Estimates for ideal, clean interfaces

ML-r2SCAN+rVV10 gives Fm-3m Ir(110) on Pa-3 RuTe2(110) (remark: this method failed a lab check: work of separation) an interfacial work of separation of 3.08 J m-2.